Estimated by a model fitted to DFT

At the estimated DFT-HSE06 level, the N_O–Sc_Ti pair in anatase (titanium(IV) oxide) shows an E_b (Fermi energy at mid-gap, energy released on pairing) of 0.58 eV.
According to ML-predicted DFT-HSE06, the As_B–K_i pair in cubic boron monoarsenide (space group F-43m) has an E_b (Fermi energy at the valence band edge, energy released on pairing) of -0.94 eV.
According to ML-predicted DFT-HSE06, a vacancy of Si next to interstitial K in diamond cubic Si (space group Fd-3m) has an E_b ((v_Si–K_i)^- formed from v_Si^2- + K_i^+, energy released on pairing) of 1.52 eV.
According to estimated DFT-HSE06, Fe on Al's site next to Ge on Al's site in wurtzite AlN (space group P63mc) has an E_b (Fermi energy at the valence band edge, energy released on pairing) of -0.42 eV.
According to ML-DFT-HSE06, interstitial H next to interstitial O in wurtzite GaN (space group P63mc) has an E_b (Fermi energy at mid-gap, energy released on pairing) of 0.94 eV.
According to estimated DFT-HSE06, the v_As–Cr_i pair in AlAs (aluminium arsenide) has an E_b ((v_As–Cr_i)^0 formed from v_As^- + Cr_i^+, energy released on pairing) of 1.86 eV.
At the surrogate DFT-HSE06 level, Ag on Si's site next to C on Si's site in 4H-SiC (space group P63mc) shows an E_b (Fermi energy at mid-gap, energy released on pairing) of 0.62 eV.
At the estimated DFT-HSE06 level, the Mo_Hf–Si_O pair in HfO2 (hafnium dioxide) (space group Pca21) shows an E_b (neutral defects, energy released on pairing) of 2.07 eV.
According to surrogate DFT-HSE06, the Mn_Ga–Ni_i pair in monoclinic gallia has an E_b (neutral defects, energy released on pairing) of 1.44 eV.
At the surrogate DFT-HSE06 level, interstitial C next to interstitial N in rutile SnO2 (space group P42/mnm) shows an E_b ((C_i–N_i)^+ formed from C_i^2+ + N_i^-, energy released on pairing) of 3.15 eV.
At the estimated DFT-HSE06 level, the Lu_W–Nb_W pair in 2H-tungsten(IV) sulfide shows an E_b ((Lu_W–Nb_W)^- formed from Lu_W^- + Nb_W^- + h⁺, energy released on pairing) of -0.2 eV.
At the surrogate DFT-HSE06 level, the Se_As–v_Ga pair in GaAs (gallium monoarsenide) shows an E_b ((Se_As–v_Ga)^0 formed from Se_As^+ + v_Ga^-, energy released on pairing) of 0.93 eV.
At the ML-predicted DFT-HSE06 level, the C_N–Ca_B pair in cubic boron nitride shows an E_b ((C_N–Ca_B)^2+ formed from C_N^+ + Ca_B^+, energy released on pairing) of 1.99 eV.
According to surrogate DFT-HSE06, the Fe_Si–Na_i pair in alpha-quartz silicon(IV) oxide (space group P3221) has an E_b (Fermi energy at mid-gap, energy released on pairing) of 1.26 eV.
At the ML-DFT-HSE06 level, the Ga_Ge–Ni_i pair in Ge (germanium) shows an E_b ((Ga_Ge–Ni_i)^- formed from Ga_Ge^- + Ni_i^0, energy released on pairing) of 0.11 eV.
At the estimated DFT-HSE06 level, the Zn_Mg–H_i pair in MgO (magnesium monoxide) shows an E_b ((Zn_Mg–H_i)^2+ formed from Zn_Mg^+ + H_i^+, energy released on pairing) of -0.17 eV.
According to estimated DFT-HSE06, the C_Si–Li_Si pair in zircon (ZrSiO4) has an E_b ((C_Si–Li_Si)^- formed from C_Si^0 + Li_Si^-, energy released on pairing) of 0.91 eV.
According to ML-estimated DFT-HSE06, B on Si's site next to Zn on Hf's site in HfSiO4 (space group I41/amd) has an E_b (neutral defects, energy released on pairing) of 1.11 eV.
According to ML-DFT-HSE06, the C_O–Co_i pair in ceria (cerium(IV) oxide) (space group Fm-3m) has an E_b (neutral defects, energy released on pairing) of 2 eV.
At the surrogate DFT-HSE06 level, the Lu_Al–H_i pair in alpha-aluminium oxide shows an E_b (neutral defects, energy released on pairing) of 0.18 eV.
At the ML-DFT-HSE06 level, Si on In's site next to Sn on In's site in InGaZnO4 (space group P2/m) (an ordered alloy) shows an E_b ((Si_In–Sn_In)^2+ formed from Si_In^+ + Sn_In^+, energy released on pairing) of -0.28 eV.
At the ML-DFT-HSE06 level, the Zr_Si–H_i pair in sinoite (disilicon dinitride oxide) shows an E_b ((Zr_Si–H_i)^3- formed from Zr_Si^2- + H_i^-, energy released on pairing) of -0.42 eV.
According to ML-DFT-HSE06, Ca on In's site next to a vacancy of Ga in CuAu-I ordered InGaAs2 (space group P-4m2) (an ordered alloy) has an E_b (Fermi energy at mid-gap, energy released on pairing) of 0.08 eV.
According to ML-estimated DFT-HSE06, the B_Al–Ni_i pair in rhombohedral perovskite lanthanum aluminum oxide has an E_b ((B_Al–Ni_i)^2- formed from B_Al^0 + Ni_i^0 + 2 e⁻, energy released on pairing) of 0.9 eV.
At the ML-predicted DFT-HSE06 level, the F_O–N_i pair in monoclinic zirconium oxide (space group P21/c) shows an E_b ((F_O–N_i)^0 formed from F_O^+ + N_i^-, energy released on pairing) of 0.51 eV.
According to ML-predicted DFT-HSE06, the Be_Si–H_i pair in zinc-blende SiGe (space group F-43m) (ordered alloy) has an E_b (neutral defects, energy released on pairing) of 2.04 eV.
At the estimated DFT-HSE06 level, the C_P–Ge_In pair in InP (indium monophosphide) shows an E_b (neutral defects, energy released on pairing) of 1.82 eV.
At the ML-predicted DFT-HSE06 level, Sc on O's site next to interstitial Na in cubic Sc2O3 (space group Ia-3) shows an E_b (Fermi energy at the conduction band edge, energy released on pairing) of 0.88 eV.
According to ML-DFT-HSE06, the Fe_La–Sc_La pair in hexagonal lanthanum(III) oxide (space group P-3m1) has an E_b ((Fe_La–Sc_La)^3- formed from Fe_La^3- + Sc_La^0, energy released on pairing) of 0.23 eV.
At the ML-DFT-HSE06 level, the N_O–S_O pair in ZnO (zinc monoxide) shows an E_b ((N_O–S_O)^0 formed from N_O^0 + S_O^0, energy released on pairing) of 0.19 eV.
At the surrogate DFT-HSE06 level, the K_Hf–F_i pair in HfZrO4 (hafnium zirconate) (space group Pc) (ordered alloy) shows an E_b (neutral defects, energy released on pairing) of 1.65 eV.
According to surrogate DFT-HSE06, the Li_Y–Mg_Y pair in cubic yttrium(III) oxide has an E_b (neutral defects, energy released on pairing) of 1.19 eV.